Estimates from a network trained on simulations for known or invented materials:

the Ba(110)/YF₃(010) interface was studied in ML-r2SCAN+rVV10 with HSE06 band edges, where its electron barrier equals 1.95 eV.

Within ML-r2SCAN+rVV10, a Sn₂In₃ZrSb₃O₁₈(011̄2) slab (P3) is found to have an ionization energy of 7.08 eV.

Within ML-HSE06 + SOC, In0.4375Ga0.5625As/Zn0.9375Mg0.0625Se on GaAs0.8125P0.1875(110) (remark: this method failed a lab check) is found to have an electron barrier from the first layer into the second of 0.37 eV.

Within ML-r2SCAN+rVV10, InTe(111) [Fm3̄m]/ZnPtF₆(011̄2) [R3̄] (remark: this method failed a lab check) is found to have a work of separation of 0.83 J/m².

Within ML-r2SCAN+rVV10, monolayer h-BN/TiN(110) is found to have a unrelaxed work of separation of 0.73 J/m².

In₂Ta₃Zr₄C₃ (P4/nmm) was studied in ML-DFT-r2SCAN, where its formation energy equals -0.67 eV/atom.

Within ML-DFT-r2SCAN, Bi₀.₈Ga₀.₂O₁.₅ glass (remark: a learned potential made the glass) is found to have a static dielectric constant of 23.3.

Within ML-r2SCAN+rVV10, the (11-20) surface of NaCeSeS (R3m) is found to have an ionization energy of 3.48 eV.

Within ML-DFT-r2SCAN, AlNiCoTi (F4̄3m) is found to have a formation energy of -0.61 eV/atom.

a Zn₂SrN₂(112̄0) slab (P3̄m1) was studied in ML-RPBE, where its adsorption energy of N by RPBE equals 1.26 eV.

Within ML-r2SCAN+rVV10, amorphous Zn38Ga36As19Te7 oxide (remark: a learned potential made the glass) is found to have a Young's modulus of 82 GPa.

the Ga(010)/Sc₂Si₂O₇(110) interface was studied in ML-r2SCAN+rVV10 with HSE06 band edges, where its electron barrier equals 1.92 eV.

non-crystalline Ta0.55Si0.33Hf0.12Ox was studied in ML-r2SCAN with HSE06's shift (remark: a learned potential made the glass; this method failed a lab check), where its estimated Tauc gap equals 4.97 eV.

Within ML-DFT-HSE06, Bi₂InKCs₂ (Ibam) is found to have an estimated band gap of 0.71 eV.

Within ML-r2SCAN with HSE06 band edges, an YPt₂/CdS(0001) Schottky contact (remark: this method failed a lab check) is found to have an electron barrier of -0.34 eV.

an Y₃AsO₇(201) slab (Cmcm) was studied in an ML model of the study of adsorption in HSE06+D4 (starting from r2SCAN's structures), where its adsorption energy of H2O by HSE06+D4 equals -1.36 eV.

Within ML-r2SCAN+rVV10, the NiAl(110)/BaF₂(111) interface (remark: this method failed a lab check) is found to have a work of separation of 0.58 J/m².

Fm-3m Ag(110) on Fdd2 PdF4(010) was studied in ML-r2SCAN+rVV10 with HSE06 band edges (remark: this method failed a lab check), where its electron barrier equals 0.82 eV.

Within ML-DFT-r2SCAN, the (110) surface of Ta4SbS (P4mm) is found to have a surface energy of 1.29 J/m2.

Mg₀.₇₈Ta₀.₂₂O₁.₃₃ glass was studied in an ML model of a learned potential, where its density equals 4.75 g/cm³.

a La(100) [Fm3̄m]/SrBi₂O₄(100) [C2/m] stack was studied in ML-r2SCAN+rVV10 with HSE06 band edges (remark: this method failed a lab check), where its electron barrier equals 0.27 eV.

Au₁₅Pd₃Ti₃Mg₄ (Pm) was studied in ML-DFT-r2SCAN, where its estimated band gap equals 0.00 eV.

Zr₀.₄₅Hf₀.₂₁Ta₀.₂₁Al₀.₁₃O₂.₀₄ glass was studied in ML-r2SCAN+rVV10 (remark: a learned potential made the glass), where its density equals 6.74 g/cm³.

Within ML-DFT-HSE06, CoCaF₆ (R3̄) is found to have an electronic permittivity of 2.44.

an YZn₁₂/CdSe(0001) Schottky contact was studied in ML-r2SCAN with HSE06 band edges (remark: this method failed a lab check), where its electron barrier equals -0.32 eV.

Within ML-r2SCAN with HSE06 band edges, a BaGe/4H-SiC(0001) Schottky contact (remark: this method failed a lab check) is found to have an electron barrier of 0.85 eV.

Within ML-r2SCAN+rVV10 with HSE06 band edges, I-4m2 KGa3(110) on P-3m1 Ag2CaSe2(0001) is found to have a valence offset (film less substrate) of 1.11 eV.

Within ML-r2SCAN+U, CeRb₃Br₆ (P2₁/c) is found to have a formation energy of -2.11 eV/atom.

SrCa4O5 (I-4) was studied in an ML model of an optimally tuned hybrid with spin-orbit coupling, where its estimated band gap equals 6.02 eV.

Zn₃Pd₅La₂ (Ibam) was studied in ML-DFT-r2SCAN, where its formation energy equals -0.71 eV/atom.

Within ML-r2SCAN+rVV10, Al₀.₅₆Si₀.₂₄P₀.₂O₁.₈₂ glass (remark: a learned potential made the glass) is found to have a density of 2.64 g/cm³.

W₂Cu₂Sm (I4/mmm) was studied in ML-DFT-r2SCAN, where its phonon-limited resistivity at 300 K equals 24.0 μΩ cm.